compound, functional, remark, Young's modulus E [GPa]
non-crystalline Ta12.9Mg12.5Sn7.5La2.9O64.2, ML-r2SCAN+rVV10, a learned potential made the glass, 112
non-crystalline (Ti0.67Si0.33)O2, ML-r2SCAN+rVV10, a learned potential made the glass, 89
"amorphous zirconium-hafnium-boron (58 at.% Zr, 10 at.% Hf and 32 at.% B)", ML-r2SCAN, a learned potential made the glass; the modulus is about 15% above a fully relaxed glass's, 115
amorphous Si81Al11P8 oxide, ML-r2SCAN+rVV10, a learned potential made the glass, 68
amorphous B50Ti44Si6 at 2.475 g/cm³, ML-r2SCAN+rVV10, a learned potential made the glass, 263
non-crystalline Al24.5Hf17.7O28.9N28.9, ML-r2SCAN+rVV10, a learned potential made the glass, 173
"non-crystalline aluminum-tellurium-selenium (25 at.% Al, 41 at.% Te and 34 at.% Se)", ML-r2SCAN+rVV10, a learned potential made the glass, 23.1
amorphous Sb73Ge4Te17S6, ML-r2SCAN+rVV10, a learned potential made the glass, 28.3
amorphous K53Si47 oxide, ML-r2SCAN+rVV10, a learned potential made the glass, 33.5
amorphous Sn36Ga28In19Al17 oxide, ML-r2SCAN+rVV10, a learned potential made the glass, 127
amorphous Hf8Ta74Se18, ML-r2SCAN+rVV10, a learned potential made the glass, 123
non-crystalline Al20.1Si13.4B3.7O62.7, ML-r2SCAN+rVV10, a learned potential made the glass, 94